ML estimates for known or invented materials (not calculations)

Rb<sub>3</sub>In<sub>3</sub>SiGe<sub>2</sub>Te<sub>12</sub> (space group P31c); ML-DFT (r2SCAN); energy separation between the two highest valence bands: 0.00 eV
Cs<sub>7</sub>AsTe<sub>2</sub> (space group P2<sub>1</sub>/m); ML-DFT (r2SCAN); energy separation between the two highest valence bands: 0.00 eV
Na<sub>3</sub>Li<sub>2</sub>Ge<sub>5</sub>F<sub>25</sub> (space group C2/c); ML-DFT (r2SCAN); energy separation between the two highest valence bands: 0.00 eV
CaRh<sub>2</sub>TeS<sub>6</sub> (space group R3); ML-DFT (r2SCAN); energy separation between the two highest valence bands: 0.40 eV
Ba3Tm4Se9 (space group R32); ML-DFT (r2SCAN); energy separation between the two highest valence bands: 0.07 eV
KSb (space group P2<sub>1</sub>2<sub>1</sub>2<sub>1</sub>); ML-r²SCAN+rVV10; energy separation between the two highest valence bands: 0.00 eV
Sr2PoI2 (space group P-3m1); ML-r²SCAN+rVV10; energy separation between the two highest valence bands: 0.00 eV
Mg<sub>3</sub>In<sub>2</sub>S<sub>6</sub> (space group R3); ML-r²SCAN+rVV10; energy separation between the two highest valence bands: 0.13 eV